Surrogate-model predictions

Compound & Functional & Remark & Result \\
\hline
Fe2B(101) with a Ni3C(01-12) overlayer & ML-predicted r2SCAN+rVV10 & - & work of separation per unit area 4.07 J/m2 \\
Hf(0001)–Re-ended ReB2(0001) (rhenium diboride type) interface & ML-predicted r2SCAN+rVV10 & this method has passed no lab check, and failed one on pairs that react & interface separation energy 5.08 J/m2 \\